Machine-learning estimates for real and hypothetical materials (not calculations)

Formula & Theory & Mass density [g cm⁻³] \\
\hline
a-As–Se–S (20 at.% As, 64 at.% Se and 16 at.% S) & an ML model of a learned potential & 3.84 \\
amorphous Si17Ga8Te75 & an ML model of a learned potential & 4.86 \\